# Machine-learning estimates (not simulated directly)

ML-r2SCAN+rVV10 with HSE06 band edges run on monolayer WSe2 on TaS2 (remark: this method failed a lab check) finished: electron injection barrier = 1.9 eV